{"compound": "MgPt4Al2", "space_group": "R-3m, no. 166", "method": "ML-DFT (r2SCAN)", "Q_LSP (−ε′/ε″) at 633 nm": 0.47}
{"compound": "Sr2PdSn2", "space_group": "Immm", "method": "ML-DFT (r2SCAN)", "elastic stiffness constant C66 [GPa]": 27.1}
{"compound": "Zr2Zn2Si", "space_group": "P4/mbm, no. 127", "method": "ML-DFT (r2SCAN)", "interband ε2 at 0.5 eV": 47}
{"compound": "Ac4GeSe3", "space_group": "I4/mmm, no. 139", "method": "ML-DFT (r2SCAN)", "cohesive energy [eV/atom]": 5.15}
{"compound": "Cu4K2GeSbS2", "space_group": "I4/mmm, no. 139", "method": "ML-DFT (r2SCAN)", "cohesive energy [eV/atom]": 3.41}
{"compound": "RhVTe2", "space_group": "P2_1/c, no. 14", "method": "ML-r2SCAN+rVV10", "DOS at EF [per eV per atom]": 0.295}
{"compound": "PdPtAu4", "space_group": "Amm2", "method": "ML-DFT (r2SCAN)", "elastic stiffness constant C13 [GPa]": 156}
{"compound": "Na2CdSi2O6", "space_group": "Fdd2, no. 43", "method": "ML-r2SCAN shifted to the HSE06 gap", "n (E ∥ c, λ = 589 nm)": 1.62}
{"compound": "Y4Cr4Rh3N2", "space_group": "Pm-3m, no. 221", "method": "ML-DFT (r2SCAN)", "crystallographic density Dx [g cm⁻³]": 7.02}
{"compound": "FrPaO3", "space_group": "Pm-3m, no. 221", "method": "ML-r2SCAN+rVV10 shifted to the HSE06 gap", "estimated energy difference ΔE (absorption onset minus band gap) [eV]": 0.728}
{"compound": "Ba2Lu4CoPtSe10", "space_group": "P4/mmm", "method": "ML-DFT (r2SCAN)", "elastic stiffness constant C66 [GPa]": 31.7}
{"compound": "CaY3Pt4", "space_group": "R-3m", "method": "ML-DFT (r2SCAN)", "estimated band gap including spin-orbit coupling [eV]": 0.00}
{"compound": "Mn2WSe4", "space_group": "P-42m, no. 111", "method": "ML-r2SCAN and r2SCAN+rVV10", "index of refraction (n)": 2.80}
{"compound": "RhPS4", "space_group": "P-1, no. 2", "system": "T = 300 K", "method": "ML-r2SCAN+rVV10", "volumetric heat capacity at constant volume [MJ/(m³ K)]": 1.62}
{"compound": "CaRh2Zn", "space_group": "C2/m, no. 12", "method": "ML-DFT (r2SCAN)", "solar absorptance of an opaque sample [%]": 41.4}
{"compound": "Co6NiAu3", "space_group": "Cmcm, no. 63", "method": "ML-r2SCAN+rVV10", "g(EF) [per eV per atom]": 0.611}